Estimates, from a fitted model

# ML-estimated atomic volume [Å³ per atom]; ML-estimated highest phonon frequency [meV]; ML-estimated Debye temperature [K]; ML-estimated formation energy [eV/at.]; ML-estimated total thermal conductivity [W/(cm K)]
Be1 O6 Rh1 Sr3: 13.01 98 401 -2.58 0.0244
CsRb2O2: 26.6 58 150 -1.20 0.0108
Ga1 Tl1: 24.0 16 106 0.00 0.377
Cr1 Er1 H1 O5: 11.96 230 372 -2.33 0.0234
Ge2 S5 Sr1: 24.2 54 265 -0.98 0.0136
Pt16 Y4 Zn33: 15.78 31 265 -0.60 0.264
In3GeAuSe7: 26.4 35 182 -0.49 0.0068
As1 Ca2 K1 O4: 15.93 94 369 -2.54 0.0202
Ce1 Ga5: 20.2 32 291 -0.42 0.160
Pr5Ti2AgS5O7: 17.14 80 333 -2.89 0.0154
H1 La1 Nb2 O7: 12.66 220 394 -2.91 0.0131
Y<sub>0.4</sub>Gd<sub>1.6</sub>InNbO<sub>7</sub>: 13.02 100 449 -3.17 0.0110
Li2 O4 Sr1 Ti1: 11.83 94 510 -2.95 0.0311
Ba<sub>2</sub>MnLi<sub>1.86</sub>Se<sub>2</sub>O<sub>1.2</sub>S<sub>0.8</sub>: 21.5 63 249 -2.00 0.0133
In2 Na2 Se6 Si1: 27.9 54 176 -0.86 0.0094
Cd1 S4 Sn1 Tl2: 25.6 42 163 -0.52 0.0064
HgH<sub>8</sub>C<sub>10</sub>N<sub>2</sub>Cl<sub>2</sub>: 12.13 410 205 0.00 0.0182
Au2 Co2 Na2 S7: 20.2 52 220 -0.53 0.0177
As1 Ca2 H1: 21.9 95 346 -1.00 0.0331
Br1 Ge9 H14: 15.61 250 240 0.05 0.0240
Er1 Mo1 Pt1: 18.73 30 246 -0.65 0.146
As3 Ca2 Nb1 O11: 13.27 120 411 -2.30 0.0227
H18 N6 O3 Re2: 8.99 400 301 -0.44 0.0252
Ba1 Ge3 S9 Sn1: 25.1 55 242 -0.79 0.0083